Surrogate-model predictions

{"compound": "polar orthorhombic HfO2", "system": "Ti on Hf's site next to W on Hf's site", "method": "ML-estimated HSE06", "remark": "shallow levels aren't counted", "-5/-6 level relative to the VBM [eV]": 5.78}
{"compound": "3C-SiC", "system": "Sr on Si's site next to interstitial H", "method": "ML-HSE06", "remark": "shallow levels aren't counted", "transition level for +1/0 relative to the VBM [eV]": 0.55}
{"compound": "corundum (Al2O3)", "system": "Ca-on-Al substitution adjacent to the Mn-on-Al substitution", "method": "surrogate HSE06", "remark": "shallow levels aren't counted", "location of ε(0/-1) above the valence band edge [eV]": 2.7}
{"compound": "monoclinic ZrO2", "system": "nearest-neighbour pair of Ge substituting for Zr and one K atom in place of a host Zr atom", "method": "surrogate HSE06", "remark": "shallow levels aren't counted", "0/-1 level, VBM-referenced [eV]": 1.07}